Estimates, from a fitted model

ML-estimated volume per atom [Å^3]
Cu$_{5}$Ge$_{2}$Se$_{7}$, 21.4
ZnCrH$_{5}$CNO$_{4}$, 9.75
Ti$_{2}$NiSr$_{3}$O$_{9}$, 11.64
As$_{19}$Cr$_{2}$Fe$_{3}$O$_{19}$P$_{2}$, 18.53
PtH$_{8}$I$_{6}$N$_{2}$, 20.6
YTiBiO5 (Pbca), 13.32
ScC$_{4}$NCl$_{10}$, 25.1
AgCuHSO$_{5}$, 11.27